Estimates for ideal, clean interfaces

Cmcm Nb2B3(010) on R-3 MgPdF6(01-12); surrogate r2SCAN+rVV10 (remark: this method failed a lab check: work of separation); work of separation 5.34 J/m²
tetragonal Ir3Si (001)/tetragonal CaMoO4 (001); surrogate r2SCAN+rVV10 (remark: this method failed a lab check: work of separation); work of separation 1.22 J/m²
Fd-3m ScNi2(100) on P4/mmm MnGa(001); surrogate r2SCAN+rVV10; work of separation 3.67 J/m²
bcc Nb (110)/delafossite PtCoO2 (0001); surrogate r2SCAN+rVV10; work of separation 6.83 J/m²
AlB2-type YSi2 (10-10)/rock-salt NdTe (100); surrogate r2SCAN+rVV10; work of separation 1.14 J/m²
tetragonal WB (001)/tetragonal FeGa3 (101); surrogate r2SCAN+rVV10 (remark: this method failed a lab check: work of separation); work of separation 3.24 J/m²
Pa-3 PdAs2(100) on Pm-3m RbMnF3(100); surrogate r2SCAN+rVV10 (remark: this method failed a lab check: work of separation); work of separation 0.61 J/m²
fcc Cu (100)/CdSb-type ZnAs (001); surrogate r2SCAN+rVV10 (remark: this method failed a lab check: work of separation); work of separation 1.8 J/m²
cubic CoGa (110)/hexagonal SrPd5 (10-10); surrogate r2SCAN+rVV10; work of separation 3.3 J/m²
cubic RuAl (110)/rhombohedral BiAlO3 (11-20); surrogate r2SCAN+rVV10 (remark: this method failed a lab check: work of separation); work of separation 2.65 J/m²
tetragonal MoO2 (100)/HfO2 (010) (Pbca); surrogate r2SCAN+rVV10 (remark: this method failed a lab check: work of separation); work of separation 3.18 J/m²
tetragonal Si3Ge (112) [diamond structure (110)]/perovskite CaSnO3 (001); surrogate r2SCAN+rVV10; work of separation 2.67 J/m²
rutile RuO2 (110)/rock-salt NaI (100); surrogate r2SCAN+rVV10 (remark: this method failed a lab check: work of separation); work of separation 0.6 J/m²
bcc W (110)/trigonal ZrS2 (0001); surrogate r2SCAN+rVV10 (remark: this method failed a lab check: work of separation); work of separation 1.81 J/m²
cubic CuCl (100)/scheelite-type CaZnF4 (001); surrogate r2SCAN+rVV10; work of separation 0.54 J/m²
tetragonal CrO2 (110)/orthorhombic CaSO4 (100); surrogate r2SCAN+rVV10 (remark: this method failed a lab check: work of separation); work of separation 1 J/m²
hexagonal MoN (10-10)/rock-salt KI (100); surrogate r2SCAN+rVV10 (remark: this method failed a lab check: work of separation); work of separation 0.47 J/m²
hexagonal Mo2GaC (0001)/tetragonal NbAs (101); surrogate r2SCAN+rVV10; work of separation 4.2 J/m²
cubic HfRu (100)/half-Heusler ThNiSn (110); surrogate r2SCAN+rVV10 (remark: this method failed a lab check: work of separation); work of separation 3.81 J/m²
Pm-3m ScRh3(100) on Fm-3m YB12(110); surrogate r2SCAN+rVV10; work of separation 4.76 J/m²
Fm-3m AgBr(100) on Fm-3m SnTe(100); surrogate r2SCAN+rVV10; work of separation 0.47 J/m²
CsCl-type TmTl (110)/NaTl-type LiGa (111); surrogate r2SCAN+rVV10; work of separation 1.3 J/m²
Fm-3m Co2MnGe(110) on Cc Ga2Se3(010); surrogate r2SCAN+rVV10 (remark: this method failed a lab check: work of separation); work of separation 1.52 J/m²
hexagonal C (0001)/rhombohedral Sr3P2O8 (0001); surrogate r2SCAN+rVV10 (remark: this method failed a lab check: work of separation); work of separation 0.36 J/m²